Estimates, from a fitted model

# ML-estimated elastic constant C11 [GPa]
RhTmSr3O6 = 199
Mg2AlMn = 102
EuCs2F4 = 52
NdSI = 61
Fe3.5Ni0.5 = 195
KScHg4Te2S4 = 61
Zr2Ho2O7 (#227) = 315
Ce3Li3As4 = 117